According to ML-r2SCAN meta-GGA, AlRu6Ga5 (Amm2, no. 38) has a Debye temperature (ΘD) of 447 K.